{"compound": "BaSiSe3", "space_group": "Cmce", "method": "ML-r²SCAN+SOC", "spin-splitting parameter α of the valence band [eV Å]": 0.0000}
{"compound": "Ba4IrO6(O2)", "space_group": "P3121", "method": "ML-r²SCAN+SOC", "spin-splitting parameter α of the valence band [eV Å]": 0.0804}
{"compound": "LiTm3Tl11InF24", "space_group": "P-1", "method": "ML-r²SCAN+SOC", "spin-splitting parameter α of the valence band [eV Å]": 0.0000}
{"compound": "Hg2PaNpO8", "space_group": "Cmmm", "method": "ML-r²SCAN+SOC", "spin-splitting parameter α of the valence band [eV Å]": 0.0000}
{"compound": "Fr2NaAl3F12", "space_group": "R-3m", "method": "ML-r²SCAN+SOC", "spin-splitting parameter α of the valence band [eV Å]": 0.0000}
{"compound": "C14Mg10F6P2", "space_group": "P-1", "method": "ML-r²SCAN+SOC", "spin-splitting parameter α of the valence band [eV Å]": 0.0000}
{"compound": "NaAgF4", "space_group": "P21/c", "method": "ML-r²SCAN+SOC", "spin-splitting parameter α of the valence band [eV Å]": 0.0000}
{"compound": "Rb2LaInBr6", "space_group": "Fm-3m", "method": "ML-r²SCAN+SOC", "spin-splitting parameter α of the valence band [eV Å]": 0.0000}
{"compound": "Y2GeMoO8", "space_group": "I-4", "method": "ML-r²SCAN+SOC", "spin-splitting parameter α of the valence band [eV Å]": 0.1192}
{"compound": "Si4AuSN5", "space_group": "P-1", "method": "ML-r²SCAN+SOC", "spin-splitting parameter α of the valence band [eV Å]": 0.0000}
{"compound": "rubidium perchlorate", "space_group": "I41/amd", "method": "ML-r²SCAN+SOC", "spin-splitting parameter α of the valence band [eV Å]": 0.0000}
{"compound": "Bi2C2O4", "space_group": "P21/c", "method": "ML-r²SCAN+SOC", "spin-splitting parameter α of the valence band [eV Å]": 0.0000}